hexagonal Al<sub>6</sub>NiSb<sub>2</sub> [P-62m, no. 189] by ML-r2SCAN => α<sub>s</sub> (opaque sample) 32.2 %